a-Te88Ge8La4 / ML-r2SCAN+D3 (remark: a learned potential made the glass) / energy of formation (E_form) 0.03 eV per atom
a-Se74Si26 / ML-r2SCAN+D3 (remark: a learned potential made the glass) / energy of formation (E_form) -0.30 eV per atom
amorphous As19Te48Se33 / ML-r2SCAN+D3 (remark: a learned potential made the glass) / energy of formation (E_form) 0.07 eV per atom
amorphous Sb17Ga30As5Se48 / ML-r2SCAN+D3 (remark: a learned potential made the glass) / energy of formation (E_form) -0.40 eV per atom
a-Se80S11Ga5Sb4 / ML-r2SCAN+D3 (remark: a learned potential made the glass) / energy of formation (E_form) 0.00 eV per atom
a-Si0.46La0.45Nb0.09O1.13N0.46 / ML-r2SCAN meta-GGA (remark: a learned potential made the glass) / energy of formation (E_form) -2.72 eV per atom
amorphous As57La28Sc15 oxynitride with 31% N / ML-r2SCAN meta-GGA (remark: a learned potential made the glass) / energy of formation (E_form) -2.14 eV per atom
amorphous S80Y15Al5 oxide / ML-r2SCAN meta-GGA (remark: a learned potential made the glass) / energy of formation (E_form) -2.35 eV per atom